{"compound": "NiPd6In2", "space_group": "Fmmm", "method": "ML-r2SCAN meta-GGA", "heat of formation [eV per atom]": -0.36}
{"compound": "GaZr4Bi2S", "space_group": "P-6m2, hexagonal", "method": "ML-r2SCAN meta-GGA", "heat of formation [eV per atom]": -0.84}